Output of a DFT surrogate for known or invented materials (not first-principles results)

With ML-r²SCAN+rVV10 shifted to the HSE06 gap, we obtain for Gd2Ce3Br30Cl5 (C2/m) a long-wavelength Δn of 0.243.
Calculations on C26H24N6O4 (P-1) with ML-r²SCAN shifted to the HSE06 gap yield a long-wavelength Δn of 0.44.
With ML-r²SCAN+rVV10 shifted to the HSE06 gap, we obtain for Tl3NaRb3Fr2Br9 (P-1) a long-wavelength Δn of 0.0169.
Calculations on KCaBiCl6 (P-31c) with ML-r²SCAN+rVV10 shifted to the HSE06 gap yield a long-wavelength Δn of 0.029.
With ML-r²SCAN+rVV10 shifted to the HSE06 gap, we obtain for SrB2Se4 (Fddd) a long-wavelength Δn of 0.173.
With ML-r²SCAN shifted to the HSE06 gap, we obtain for Al2TlRb3O6 (C2/m) a long-wavelength Δn of 0.063.
With ML-r²SCAN+rVV10 shifted to the HSE06 gap, we obtain for Mg2HgZnSe4 (I-42m) a long-wavelength Δn of 0.029.
Calculations on WTc2Cu2Ti4O17 (C2/m) with ML-r²SCAN shifted to the HSE06 gap yield a long-wavelength Δn of 0.223.